Calculated results with some random noise added

| Formula | Symmetry | Case | Theory | Remark | Result |
|---|---|---|---|---|---|
| GaN | - | pair made of lithium at an interstitial site and lithium substituting for gallium | approximate DFT-HSE06 | - | pairing energy (isolated defects minus complex) for ($\mathrm{Li_{Ga}}$-$\mathrm{Li_{i}}$)′ formed from $\mathrm{Li_{Ga}}$′′ + $\mathrm{Li_{i}}^{•}$ 1.93 eV |
| β-Ga2O3 | C2/m | N on O's site next to S on O's site | approximate DFT-HSE06 | - | pairing energy (isolated defects minus complex) for neutral defects -0.14 eV |
| o-HfO$_{2}$ | Pca2$_{1}$ | pair made of lanthanum substituting for hafnium and aluminum substituting for hafnium | approximate DFT-HSE06 | the host may rearrange around Al_Hf–La_Hf(0) | pairing energy (isolated defects minus complex) for neutral defects 1.17 eV |
| beta-Si$_{3}$N$_{4}$ | P6$_{3}$/m | pair made of oxygen at an interstitial site and boron substituting for silicon | approximate DFT-HSE06 | B_Si–O_i(0) can rearrange into a lower defect; B_Si–O_i can rearrange into a lower defect | pairing energy (isolated defects minus complex) for neutral defects 1.5 eV |
| alpha-quartz SiO2 | P3221 | As on Si's site next to Ge on Si's site | approximate DFT-HSE06 | - | pairing energy (isolated defects minus complex) for ($\mathrm{As_{Si}}$-$\mathrm{Ge_{Si}}$)′ formed from $\mathrm{As_{Si}}$′ + $\mathrm{Ge_{Si}}^{×}$ 0.17 eV |
| GaAs | - | pair made of a gallium vacancy defect and sulfur substituting for arsenic | approximate DFT-HSE06 | v_Ga can rearrange into a lower defect | pairing energy (isolated defects minus complex) for ($\mathrm{S_{As}}$-$\mathrm{Vac_{Ga}}$)′′ formed from $\mathrm{S_{As}}^{•}$ + $\mathrm{Vac_{Ga}}$′′′ 0.98 eV |
| diamond cubic Si | Fd-3m | S on Si's site next to S on Si's site | approximate DFT-HSE06 | - | pairing energy (isolated defects minus complex) for ($\mathrm{S_{Si}}$-$\mathrm{S_{Si}}$)$^{••}$ formed from $\mathrm{S_{Si}}^{•}$ + $\mathrm{S_{Si}}^{•}$ 2.05 eV |
| AlN | - | pair made of hafnium substituting for aluminum and calcium substituting for aluminum | approximate DFT-HSE06 | - | pairing energy (isolated defects minus complex) for Fermi level at the valence band maximum -0.22 eV |
| InP | - | pair made of hydrogen at an interstitial site and silicon substituting for indium | approximate DFT-HSE06 | - | pairing energy (isolated defects minus complex) for ($\mathrm{Si_{In}}$-$\mathrm{H_{i}}$)$^{×}$ formed from $\mathrm{Si_{In}}^{•}$ + $\mathrm{H_{i}}$′ 0.69 eV |
| 4H-SiC | - | pair made of vanadium substituting for silicon and fluorine substituting for carbon | approximate DFT-HSE06 | - | pairing energy (isolated defects minus complex) for ($\mathrm{F_{C}}$-$\mathrm{vanadium_{Si}}$)$^{••}$ formed from $\mathrm{F_{C}}^{•}$ + $\mathrm{vanadium_{Si}}^{•}$ 1.34 eV |
| rhombohedral LaAlO$_{3}$ | R-3c | pair made of nitrogen substituting for oxygen and nitrogen substituting for oxygen | approximate DFT-HSE06 | the host may rearrange around N_O(+2) | pairing energy (isolated defects minus complex) for ($\mathrm{N_{O}}$-$\mathrm{N_{O}}$)$^{••}$ formed from $\mathrm{N_{O}}^{×}$ + $\mathrm{N_{O}}^{••}$ 3.61 eV |
| monoclinic ZrO$_{2}$ | P2$_{1}$/c | pair made of tantalum substituting for zirconium and chlorine substituting for oxygen | approximate DFT-HSE06 | - | pairing energy (isolated defects minus complex) for ($\mathrm{Cl_{O}}$-$\mathrm{Ta_{Zr}}$)$^{••}$ formed from $\mathrm{Cl_{O}}^{•}$ + $\mathrm{Ta_{Zr}}^{•}$ 0 eV |
| bixbyite In$_{2}$O$_{3}$ | Ia-3 | pair made of zirconium substituting for indium and carbon substituting for oxygen | approximate DFT-HSE06 | the host may rearrange around C_O–Zr_In(+5); C_O–Zr_In(+5) may not be converged; the host may rearrange around C_O(+4) | pairing energy (isolated defects minus complex) for ($\mathrm{C_{O}}$-$\mathrm{Zr_{In}}$)$^{•••••}$ formed from $\mathrm{C_{O}}^{••••}$ + $\mathrm{Zr_{In}}^{•}$ -1.35 eV |
| α-Al$_{2}$O$_{3}$ | R-3c | pair made of zirconium substituting for aluminum and fluorine substituting for oxygen | approximate DFT-HSE06 | some electrons of F_O–Zr_Al(-3) may be the host's own | pairing energy (isolated defects minus complex) for ($\mathrm{F_{O}}$-$\mathrm{Zr_{Al}}$)′′′ formed from $\mathrm{F_{O}}$′ + $\mathrm{Zr_{Al}}$′ + e⁻ 2.73 eV |
| InGaZnO$_{4}$ | P2/m | pair made of a gallium vacancy defect and lithium substituting for zinc, chemically ordered alloy | approximate DFT-HSE06 | Li_Zn–v_Ga(0) can rearrange into a lower defect; Li_Zn–v_Ga can rearrange into a lower defect; the host may rearrange around v_Ga(0); v_Ga can rearrange into a lower defect | pairing energy (isolated defects minus complex) for neutral defects 1.02 eV |
| hafnon (HfSiO$_{4}$) | - | pair made of an oxygen vacancy defect and antisite silicon on the hafnium sublattice | approximate DFT-HSE06 | - | pairing energy (isolated defects minus complex) for ($\mathrm{Si_{Hf}}$-$\mathrm{Vac_{O}}$)′′ formed from $\mathrm{Si_{Hf}}$′′ + $\mathrm{Vac_{O}}^{×}$ 1.38 eV |